None of the values below was calculated or measured; each is a machine-learned estimate of what the named method would yield. Some random noise has been added.

We report the ML-predicted HSE06 vacancy-dopant cluster binding energy (amount by which the neutral cluster lies below all its isolated neutral parts) for the vacancy-dopant cluster Al2In2V in Si as about 5.88 eV.
In ML-predicted HSE06, the interstitial trapping energy (energy before capture minus energy after, neutral charge states throughout) associated with a cluster of one C substituted next to a vacancy in silicon after capturing an extra N atom between lattice sites is 4.29 eV.
System: one In atom in place of a host Si atom as a nearest neighbour of an extra Zn atom between lattice sites in SiGe (F-43m) (remark: all defects neutral); functional: ML-predicted HSE06; pair binding energy: 1.8 eV.
For a monovacancy with one Zn substituted in its first shell in silicon after capturing the N interstitial, the ML-predicted HSE06 sequential binding energy (energy with which the preformed neutral cluster holds one further neutral interstitial) is 4.2 eV.
Method: ML-predicted r2SCAN; property: segregation energy; structure: the TiCu/Si(001) interface with a substitutional As atom (remark: an idealized interface); value: about -0.7 eV.
Property: relaxed work of separation (impurity left on the energetically preferred surface); system: Mo(110) deposited over 5.0 atoms of H per square nanometre on thortveitite-type Y2Si2O7(110) (remark: not checked against measurements); ML-predicted r2SCAN value: about 0.8 J/m2.
Evaluating the binding energy (drop in energy from two distant neutral defects to one neutral pair) for substitutional H on the O site immediately neighbouring a vacancy on the Ce sublattice in fluorite CeO2 with ML-predicted HSE06 gives 0.8 eV.
